Surrogate-model predictions

With surrogate r2SCAN+rVV10, we obtain for Pnma Pt3Ge2(001) on Pm-3m SrHg(100) an ideal work of separation of 2.36 J m-2.
With surrogate r2SCAN+rVV10, we obtain for cubic Nb3Sn (100) grown on body-centered cubic Ra (110) an ideal work of separation of 1.55 J m-2.
Calculations on D03 LaMg3 (110) grown on cubic Ir (111) with surrogate r2SCAN+rVV10 yield an ideal work of separation of 3.87 J m-2.
With surrogate r2SCAN+rVV10, we obtain for MgCu2-type YNi2 (110) grown on hexagonal Re (0001) an ideal work of separation of 4.24 J m-2.
Calculations on orthorhombic ZrGe2 (001) grown on hexagonal Hf (10-10) with surrogate r2SCAN+rVV10 yield an ideal work of separation of 3.24 J m-2.
With surrogate r2SCAN+rVV10, we obtain for cubic SrPd2 (100) grown on hexagonal Li3As (0001) (remark: this method failed a lab check: work of separation) an ideal work of separation of 1.21 J m-2.
With surrogate r2SCAN+rVV10, we obtain for P63/mmc Dy(0001) on F-43m YNiSb(110) (remark: this method failed a lab check: work of separation) an ideal work of separation of 2.29 J m-2.
With surrogate r2SCAN+rVV10, we obtain for monoclinic ScNbO4 (010) grown on trigonal CdAs2O6 (10-10) an ideal work of separation of 0.95 J m-2.
With surrogate r2SCAN+rVV10, we obtain for MgCu2-type NdPt2 (100) grown on cubic Ir (111) an ideal work of separation of 3.83 J m-2.
Calculations on tetragonal CoPt (001) grown on t-HfO2 (100) with surrogate r2SCAN+rVV10 (remark: this method failed a lab check: work of separation) yield an ideal work of separation of 1.83 J m-2.
With surrogate r2SCAN+rVV10, we obtain for body-centered cubic Ta (100) grown on Cu3Au-type NbIr3 (111) an ideal work of separation of 5.09 J m-2.
With surrogate r2SCAN+rVV10, we obtain for orthorhombic SrCaGe (001) grown on orthorhombic TlAgTe (100) an ideal work of separation of 1.36 J m-2.
With surrogate r2SCAN+rVV10, we obtain for Pnma PtGe(101) on Fm-3m GeTe(111) (remark: this method failed a lab check: work of separation) an ideal work of separation of 1.33 J m-2.
With surrogate r2SCAN+rVV10, we obtain for fcc Cu (110) grown on trigonal GaPO4 (10-10) (remark: this method failed a lab check: work of separation) an ideal work of separation of 0.73 J m-2.
With surrogate r2SCAN+rVV10, we obtain for Pm-3m Sc3InN(110) on F-43m SiC(110) (remark: this method failed a lab check: work of separation) an ideal work of separation of 3 J m-2.
Calculations on orthorhombic CuTe (001) grown on cubic ZnS (111)A with surrogate r2SCAN+rVV10 (remark: this method failed a lab check: work of separation) yield an ideal work of separation of 0.28 J m-2.